This document contains no calculations or measurements, only machine-learned estimates of what each named method would give. Some random noise has been added.

Note on an interstitial vanadium atom at the SiGe(001) face beneath a layer of Ca5Ge3 (remark: an idealized interface): solute segregation energy (energy with the dopant at its preferred interface site less that with it in the semiconductor) with ML-estimated r2SCAN is about -1.3 eV.
With ML-estimated HSE06, the defect-pair binding energy (all species neutral, positive for attraction) for SiGe (F-43m) containing one N atom in an interstitial position and a single P atom replacing Ge as nearest neighbours is 1.33 eV.
The neutral-state binding energy for one Ba atom in place of a host Ge atom in the first coordination shell of the H interstitial in SiGe (F-43m), according to ML-estimated HSE06, is 2.3 eV.
With exchange and correlation described by ML-estimated HSE06, the binding energy for zinc-blende CdTe containing one Ni atom in an interstitial position and substitutional Sb on the Te site as nearest neighbours (remark: all defects neutral) is 1.5 eV.
Our ML-estimated HSE06 estimate of the neutral complex binding energy for the 1NN complex of Ag at an interstitial site with the Si_Te substitutional defect in zinc-blende CdTe is 1.8 eV.
When Ag(111) on α-cristobalite-type SiO2(001) with 13.9 atoms/nm² of S where the two meet (remark: not checked against measurements) is treated with ML-estimated r2SCAN, the interfacial work of separation (both surfaces relaxed, impurity retained by the one that binds it more strongly) is 0.3 J/m².
The ML-estimated HSE06 interstitial-to-cluster binding energy for a vacancy with two Be on neighbouring lattice sites in Si after capturing vanadium at an interstitial site (remark: all defects neutral) is 2.22 eV.
